## monoclinic Eu4I3BrCl3F (space group #14)
ML-r²SCAN and r²SCAN+rVV10 results
optical dielectric constant: 3.88